Rough figures, taken from calculations and perturbed at random.

Approximate DFT (r2SCAN) predicts the segregation energy (from the interior of In0.5Ga0.5As) for nitrogen substituted for arsenic or phosphorus at the interface between In0.5Ga0.5As and the InP(001) substrate (incorporated dose: 1.43x10^14 at/cm2) to be about -0.14 eV.
If you need the binding energy (positive if they attract) (between neutral defects) for the Cl–Mg complex (Cl_C–Mg_Si) in 4H-SiC, approximate hybrid DFT (HSE06) gives 6.0 eV.
In the case of the O–vacancy complex (O_S–V_S) in 2H-MoS2, the lowest energy found relative to the nearest pair (charge 0, 4.77 Å apart) from approximate DFT (r2SCAN) is about -0.06 eV.
In approximate DFT (r2SCAN), the segregation energy (from the interior of Ge) associated with Al in place of Ge at the interface of GaAs on Ge(001) (1.55×10¹⁴ per cm²) is -0.6 eV.
Result for a foordite tin niobate (100)/cubic carbon(110) junction, approximate r2SCAN+rVV10 level, work of separation: 0.80 J/m².
Approximate HSE06 + spin-orbit coupling puts the hole barrier from the first layer into the second for the interface of In0.5Ga0.5As0.1875P0.8125 with InP0.75As0.25, strained to InP (110) at 0.13 eV.
